Surrogate-model predictions

| Compound | Space group | System | Method | Remark | Result |
|---|---|---|---|---|---|
| rhombohedral perovskite LaAlO3 | - | Fe in place of one Al atom next to Sn substituting for Al | surrogate HSE06 | - | binding energy with the Fermi level at mid-gap 0.05 eV |
| ZnTe | - | La substituting Zn and migrating via a Zn vacancy with charge -1, zinc-blende | ML-r2SCAN | - | kinetic barrier to long-range diffusion 1.67 eV |
| wurtzite GaN | P63mc | silicon substituting for gallium next to titanium replacing a gallium atom | estimated HSE06 | - | binding energy (positive if they attract) (Si_Ga(+1) + Ti_Ga(+1) → Si_Ga–Ti_Ga(+2)) -0.43 eV |
| cubic GaP | - | complex of fluorine in place of one phosphorus atom and silicon at a gallium site | estimated HSE06 | - | reaction energy gain for F_P(+2) + Si_Ga(+1) → F_P–Si_Ga(+3) -0.52 eV |
| HfO2 | Pca21 | mobile interstitial Au in the +1 charge state, polar orthorhombic | surrogate r2SCAN | - | migration enthalpy 1.28 eV |
| hexagonal La2O3 | - | Zr substituting for La immediately neighbouring a single Sc atom replacing La | ML-estimated HSE06 | - | binding energy evaluated at the conduction band's bottom -0.04 eV |
| hafnon, HfSiO4 | - | first-neighbour pair formed by S at a site normally held by O and substitutional Nb on the Si site | ML-estimated HSE06 | - | neutral binding energy 0.57 eV |
| zircon (ZrSiO4) | - | Ba_Si-Mn_Zr complex | estimated HSE06 | shallow levels aren't counted | E(0/-1) − E_VBM 2.16 eV |
| wurtzite ZnO | P63mc | Mg_Zn-Ni_i complex | ML-estimated HSE06 | - | binding energy, neutral complex from neutral partners 0.03 eV |
| HfZrO4 | Pc | nearest-neighbour pair of C at a site normally held by O and a single Na atom replacing Hf, an ordered alloy | ML-HSE06 | - | pair binding energy at total charge +3 4.08 eV |
| α-quartz GeO2 | P3121 | C_Ge substitutional defect paired with one Mn atom in an interstitial position at nearest-neighbour distance | ML-predicted HSE06 | shallow levels aren't counted | +1/0 thermodynamic level (from VBM) 4.41 eV |
| zinc-blende SiGe | - | Bi-on-Si substitution directly beside Mg substituting for Si, an ordered alloy | surrogate HSE06 | - | binding energy (positive if they attract) (Bi_Si(+1) + Mg_Si(-1) → Bi_Si–Mg_Si(0)) 0.36 eV |
| α-quartz SiO2 | - | interstitial Br atoms carrying total charge +3 | ML-predicted r2SCAN | - | long-range migration barrier 0.78 eV |
| diamond cubic Si | Fd-3m | nearest-neighbour pair of a single Bi atom replacing Si and Co at an interstitial site | ML-HSE06 | - | binding energy at E_F = the conduction band's bottom 0.24 eV |
| 4H-SiC | - | C on Si's site next to Zr on C's site | surrogate HSE06 | - | binding energy of the +1 complex 2.32 eV |
| In0.5Ga0.5As, with In and Ga in alternate (001) planes (the real alloy is mostly random) | - | As_Ga-K_i pair | ML-estimated HSE06 | - | association energy for As_Ga(0) + K_i(+1) → As_Ga–K_i(+1) 0.36 eV |